Output of a DFT surrogate for known or invented materials.

PbSi17O36 [I-4], neutral O vacancy, O-rich
functional: ML-r²SCAN
E_f: 2.30 eV